Estimated by a model fitted to DFT

formula & space group & case & theory & result \\
\hline
BN & F-43m & Y occupying one B site next to the V_N defect & ML-estimated HSE06 & pair binding energy (Y_B(0) + v_N(+2) → Y_B–v_N(+2)) 3.25 eV \\
crystalline InGaZnO4, with Ga and Zn ordered in rows & - & nearest-neighbour pair of substitutional As on the Ga site and substitutional Al on the Zn site & ML-HSE06 & binding energy evaluated at the valence band's top -0.63 eV \\
wurtzite ZnO & P63mc & copper atom at an interstitial site beside carbon at a zinc site & estimated HSE06 & association energy for C_Zn(0) + Cu_i(+1) + e⁻ → C_Zn–Cu_i(0) 1.42 eV \\
2H-WSe$_{2}$ & - & vanadium interstitial complexed with Hf substituting for W & surrogate HSE06 & binding energy E$_{b}$ (neutral defects, positive = bound) 3.15 eV \\
4H-SiC & - & Cr on Si's site next to O on C's site & ML-predicted HSE06 & binding energy evaluated at the valence band's top 0.38 eV \\
HfZrO4 & Pc & 1NN complex of a single F interstitial with interstitial H, an ordered alloy & ML-HSE06 & neutral complex dissociation energy 4.54 eV \\
monoclinic HfO2 & - & complex of F on the O sublattice and the Be_Hf substitutional defect at nearest-neighbour separation & ML-HSE06 & E_B (neutral) 4.92 eV \\
zinc-blende InP & - & B_In-Cd_In pair & ML-predicted HSE06 & neutral binding energy 0.04 eV \\